Surrogate-model predictions for possibly hypothetical materials.

Calculations on amorphous W50Si25Hf19Ti6 oxide with ML-r2SCAN+rVV10 (remark: a learned potential made the glass) yield a formation energy per atom of -2.67 eV per atom.